Learned estimates of DFT results for materials that may not exist.

We ran ML-r2SCAN+rVV10 on a film of hexagonal MoC(11-20) on rhombohedral As(0001) (remark: this method failed a lab check) and found that its interface separation energy is 1.85 J/m².